# Machine-learning estimates for materials that may not exist (not simulated directly)

crystal & space group & case & functional & remark & result \\
\hline
AlAs/GaP interface grown on Ge(110) & - & - & ML-HSE06 + spin-orbit coupling & this method failed a lab check & electron barrier from the first layer into the second 0.03 eV \\
CuPd(110) on N-ended Ti3AlN(111) (antiperovskite structure) & - & - & ML-r²SCAN+rVV10 & this method failed a lab check & work of separation 3.54 J/m² \\
monoclinic Cu2CaGeTe2S2 & C2, #5 & antisite Cu on the Ca sublattice & an ML model of the study of a defect (r²SCAN, against HSE06's band edges) & further charges may be stable & defect's formation energy in mid-gap, under the growth that favours it 0.40 eV \\
Ni & Fm-3m & dilute Mg solute & ML-r²SCAN & - & heat of solution from its element -0.01 eV \\